Estimated by a model fitted to DFT

| Crystal | Theory | Remark | Work of separation [J/m²] |
|---|---|---|---|
| titanium diantimonide (110) on a tantalum ditelluride (20-1) substrate | estimated r2SCAN+rVV10 | - | 0.7 |
| Ba3SnO(100) on a sodium tetrafluoroaluminate (010) substrate | estimated r2SCAN+rVV10 | this method failed a lab check: work of separation | 0.6 |
| Mo2GaC(10-10) on a scandium dodecaboride (110) substrate | estimated r2SCAN+rVV10 | - | 2.6 |
| aluminum(111) on an A15 tungsten(100) substrate | estimated r2SCAN+rVV10 | - | 4.4 |
| HoHg(100) on a VTc(111) substrate | estimated r2SCAN+rVV10 | - | 3.8 |
| dititanium oxide (0001) on a niobium-tin(100) substrate | estimated r2SCAN+rVV10 | - | 3.9 |
| R3m BaTiO3(11-20) on P21/c LaTaO4(100) | estimated r2SCAN+rVV10 | - | 1.4 |
| magnesium chloride (0001) on a LuNiSb(100) substrate | estimated r2SCAN+rVV10 | - | 0.4 |